Approximate values: calculated results with some random noise added.

The table lists the approximate HSE06 Eb (neutral pair from neutral constituents, isolated defects minus complex) for the V_In–Sn_In pair in InGaZnO4 (#10, ordered alloy) (remark: the host may rearrange around v_In(0)) as about 2.37 eV.
Density functional theory with approximate r²SCAN puts the solute–vacancy binding energy Eb (Eb > 0 for attraction) for vacancy-mediated zirconium diffusion on the platinum sublattice in fcc Pt (#225) at about -0.12 eV.
The Schottky barrier to the conduction band obtained with approximate r2SCAN+rVV10 with HSE06 band edges for cubic LaSe(100)/rhombohedral SnSb2Te4(0001) (remark: this method failed a lab check: a barrier's change between two metals on one substrate) is 0.1 eV.
The short answer is that the approximate r2SCAN (VASP, relaxed) change in electron Schottky barrier height for Al replacing Ge in layer 1 at an amorphous Ti0.33(Si,Ge)0.67 contact to Si0.5Ge0.5 (sample 3, site 3, nearest neighbours: 2 Ti, 1 Ge, 2 Si) is about 0.2 eV.
Property: E_mig within the (0 0 1) plane; system: interstitial copper (Cu_i) diffusion in hexagonal La2O3 (#164, 2+ charge state, unpaired electrons: 1) (remark: The lowest form's or the saddle's largest moves, in the smaller cell and then in HSE06, add up to over 0.8 Å, so HSE06's value is less sure); approximate HSE06 value: about 0.64 eV.
Approximate r2SCAN+rVV10 with HSE06 band edges predicts the valence band offset ΔEv (positive if lower in Mo0.75W0.25S2) for the W0.25Mo0.75S2/WS2 vdW heterojunction (remark: this method failed a lab check: barrier for holes) to be about 0.60 eV.
With exchange and correlation described by approximate r²SCAN, the Em (3D, upper bound) for interstitial manganese (Mn_i) diffusion in monoclinic ZrO2 (#14, 3+ charge state, unpaired electrons: 4) is about 2.87 eV.
The short answer is that the approximate dielectric-dependent hybrid+SOC valence band offset ΔEv (positive if lower in PbTiO3) for a PbSnO3/PbTiO3 heterostructure (substrate: GdScO3(001)) is -0.27 eV.
Entry for Si substituting for Al, Ga or In at the In0.5Al0.5P/In0.5Ga0.5P(001) interface (1.55 x 10^14 cm^-2): approximate r²SCAN bulk-to-interface segregation energy ΔE_seg (In0.5Al0.5P bulk reference) = -0.17 eV.
